These calculated values have been blurred a little, so none is exact

Q: What does approximate HSE06 give for hafnium substituting for aluminum neighboring magnesium substituting for aluminum in rhombohedral LaAlO3?
A: The binding energy of the complex for Hf_Al[+] + Mg_Al[−] → (Hf_Al-Mg_Al)[0] (energy cost of separating the pair) is -0.3 eV.

Task: estimate the approximate HSE06 result for Ga on Hf's site next to Y on Hf's site in HfZrO4 (space group Pc) (an ordered alloy).
Answer: charge-state transition level (−/2−) referenced to the VBM 1.17 eV

Q: What does approximate HSE06 give for fluorine substituting for oxygen neighboring a hafnium monovacancy in orthorhombic HfO2 (space group Pca21) (remark: F_O–v_Hf(+1) can rearrange into a lower defect; the host may rearrange around F_O–v_Hf(+1); the host may rearrange around F_O–v_Hf(0); F_O–v_Hf can rearrange into a lower defect)?
A: The charge-state transition level (+/0) referenced to the VBM is 1.62 eV.

Q: What does approximate HSE06 give for silicon substituting for aluminum neighboring an aluminum monovacancy in sapphire (Al2O3) (remark: Si_Al–v_Al(-4) may not be converged; Si_Al–v_Al can rearrange into a lower defect)?
A: The charge-state transition level (2−/4−) referenced to the VBM is 7.9 eV.

Task: estimate the approximate HSE06 result for the hydrogen interstitial neighboring the hydrogen interstitial in 2H-AlN.
Answer: charge-state transition level (2+/0) referenced to the VBM 2.45 eV

Task: estimate the approximate HSE06 result for Ge on Ga's site next to a vacancy of Ga in beta-Ga2O3 (space group C2/m) (remark: v_Ga can rearrange into a lower defect).
Answer: binding energy of the complex for EF at the CBM (energy cost of separating the pair) 1.79 eV

Q: What does approximate HSE06 give for carbon substituting for nitrogen neighboring the oxygen interstitial in β-Si3N4?
A: The binding energy of the complex for C_N[0] + O_i[0] → (C_N-O_i)[0] (energy cost of separating the pair) is 1.73 eV.

Q: What does approximate HSE06 give for gallium substituting for silicon neighboring the oxygen interstitial in 4H-SiC?
A: The charge-state transition level (0/−) referenced to the VBM is 1.41 eV.

Q: What does approximate r²SCAN give for diffusion of interstitial silicon in tetragonal SrTiO3 (space group I4/mcm) (tetragonal, q=+4)?
A: The energy barrier for three-dimensional migration is 1.4 eV.

Q: What does approximate HSE06 give for F on O's site next to a vacancy of O in monoclinic ZrO2 (space group P21/c)?
A: The binding energy of the complex for F_O[+] + V_O[0] → (F_O-V_O)[+] (energy cost of separating the pair) is 0.09 eV.

Q: What does approximate HSE06 give for Sn on Si's site next to a vacancy of Si in diamond cubic Si (space group Fd-3m)?
A: The charge-state transition level (0/−) referenced to the VBM is 0.51 eV.

Q: What does approximate HSE06 give for the hydrogen interstitial neighboring a native oxygen interstitial in hexagonal La2O3 (space group P-3m1)?
A: The binding energy of the complex for H_i[+] + O_i[2−] → (H_i-O_i)[−] (energy cost of separating the pair) is 0.96 eV.

Task: estimate the approximate HSE06 result for a vacancy of Te next to interstitial H in zinc-blende CdTe (space group F-43m).
Answer: charge-state transition level (3+/+) referenced to the VBM -0.07 eV

Task: estimate the approximate HSE06 result for substitutional phosphorus neighboring substitutional phosphorus in diamond-cubic Ge.
Answer: binding energy of the complex for P_Ge[+] + P_Ge[+] + e⁻ → (P_Ge-P_Ge)[+] (energy cost of separating the pair) 0.17 eV

Task: estimate the approximate HSE06 result for a vacancy of O next to interstitial H in wurtzite ZnO (space group P63mc).
Answer: binding energy of the complex for EF at the VBM (energy cost of separating the pair) -0.66 eV

Task: estimate the approximate HSE06 result for Zn on In's site next to Zn on In's site in zinc-blende InP (space group F-43m) (remark: the host may rearrange around Zn_In–Zn_In(0)).
Answer: binding energy of the complex for neutral defects (energy cost of separating the pair) 0.44 eV

Q: What does approximate HSE06 give for Ge migration by the interstitial mechanism in YF3 (space group Pnma) (orthorhombic, charge +4)?
A: The [0 1 0] migration barrier is 1.6 eV.

Task: estimate the approximate HSE06 result for fluorine substituting for nitrogen neighboring fluorine substituting for nitrogen in wurtzite GaN (space group P63mc).
Answer: binding energy of the complex for neutral defects (energy cost of separating the pair) 1.42 eV